compound, symmetry, method, spectral reflectance R(λ) at 550 nm [%]
tetragonal Dy₂BiO₂, I4/mmm, ML-DFT (r2SCAN), 42.3